Rough figures, taken from calculations and perturbed at random

{"compound": "monoclinic HfO2", "system": "S on the O site beside La substituting for Hf", "method": "approximate HSE06", "remark": "a level of La_Hf–S_O may be missing", "fixed-charge binding energy (q = +1) [eV]": 0.97}
{"compound": "zinc-blende BN", "system": "complex of Be in place of one B atom and a C_N substitution", "method": "approximate HSE06", "transition level above valence band (0/-1) [eV]": 1.69}